crystal  symmetry  functional  energy of formation [eV/atom]
AcLaSi2S6  Ima2  ML-r2SCAN meta-GGA  -1.6
YHf15Rh16Al16  P-31m  ML-r2SCAN meta-GGA  -0.9
Au<sub>6</sub>Ca<sub>6</sub>Co<sub>2</sub>Cu  Pmc2<sub>1</sub>  ML-r2SCAN meta-GGA  -0.5
AsCu<sub>2</sub>S<sub>4</sub>Zn  I-42m  ML-r2SCAN meta-GGA  -0.4
La2Y3Ni2  C2/m  ML-r2SCAN meta-GGA  -0.2
Al<sub>3</sub>Li<sub>3</sub>P<sub>16</sub>Tl<sub>2</sub>  Cm  ML-r2SCANh  -0.4
CSi<sub>2</sub>W<sub>2</sub>Y  P4/mmm  ML-r2SCAN meta-GGA  -0.4
Sr2Li4Ta4Ga2O17  P2/m  ML-r2SCAN meta-GGA  -2.9
Be<sub>5</sub>P<sub>6</sub>Si<sub>2</sub>  Pmm2  ML-HSE06 hybrid DFT  -0.4
Ce5RuAl3  P63/mcm  ML-r2SCAN+rVV10  -0.3
Br<sub>2</sub>N<sub>2</sub>NiZn  Pc  ML-r2SCAN meta-GGA  -0.4
Cr<sub>3</sub>Hf<sub>3</sub>Mg<sub>9</sub>Sc  Pmmn  ML-r2SCAN meta-GGA  0.1
Ca<sub>2</sub>Mo<sub>3</sub>O<sub>16</sub>Se<sub>3</sub>Sr<sub>2</sub>  Cm  ML-r2SCAN meta-GGA  -2.2
O<sub>8</sub>Sr<sub>3</sub>Y<sub>2</sub>Zn<sub>2</sub>  Pmn2<sub>1</sub>  ML-r2SCAN meta-GGA  -2.9
Dy2ZnS4  Pnma  ML-rev-vdW-DF2  -1.8
Ga<sub>4</sub>Pd<sub>5</sub>Pt<sub>4</sub>  I4/m  ML-r2SCAN meta-GGA  -0.6